Estimates, from a fitted model

Columns: ML-estimated Debye temperature [kelvin]; ML-estimated Young's modulus [gigapascals]
In$_{0.95}$Sn$_{0.05}$ = 124, 23.6
IrPSe = 393, 289
LaIr$_4$Si$_{12}$ (space group Im$\bar{3}$) = 388, 179
GdO$_2$ = 402, 167
YTlCu4 = 284, 128
Ba2Ti2Sb2OCl2 = 207, 67
Ba$_2$ScOsF$_6$ = 272, 77
TlPb = 89.0, 21.0
NaNi2As2 = 256, 64
Ce1.96La0.04Br5 = 161, 30.8
Cs3Bi0.2Sb1.8I9 = 110, 16.6
Fe$_{0.8}$Sn$_{0.2}$ = 330, 147
TmTaAl$_8$Cu$_2$Au$_3$ = 326, 161
BaCrFeP$_2$ = 355, 116
GdAl4Si2Rh = 414, 147
Mg$_{0.99}$Fe$_{0.01}$B$_2$ = 1037, 275